crystal  space group  system  method  remark  result
Rb2NaPuCdGeTe5  No. 11  temp. 300 K  ML-r2SCAN  -  lattice thermal conductivity κl in the absence of isotopic disorder 0.4 W/m·K
CsMgZn3P3 (cesium magnesium zinc phosphide)  No. 25  V(Cs) center, in the growth environment that most promotes this defect  ML-r2SCAN with HSE06 band edges  further charges may be stable  formation energy ΔEf with the Fermi level at the center of the bandgap 0.4 eV
HgMnSeS  No. 160  -  ML-HSE06+D3  -  estimated band-gap energy 1.3 eV
Li8Mg3CdH16 (lithium magnesium cadmium hydride)  No. 55  -  ML-r2SCAN  -  mh 1.1 m_e
Sc3Ge2 (scandium germanide)  No. 194  neutral V(Ge) center, Ge-rich growth conditions  ML-r2SCAN  -  formation energy 3.1 eV
Cu2HgGeTe4(010) surface  No. 31  from the bulk band edges  ML-r2SCAN  -  VBM depth below vacuum 4.6 eV
K2BrF  No. 129  -  ML-r2SCAN+rVV10  -  mh 4 m_e
amorphous Zr41La34Si14Ni11 oxide  -  -  ML-r2SCAN with HSE06's shift  a learned potential made the glass; this method failed a lab check  estimated Tauc gap energy ET 5.0 eV